Output of a DFT surrogate for possibly hypothetical materials (not simulated directly):

| formula | space group | functional | real dielectric function ε<sub>1</sub>(633 nm) |
|---|---|---|---|
| GaRu<sub>2</sub> | #62 | ML-DFT (r2SCAN) | -2 |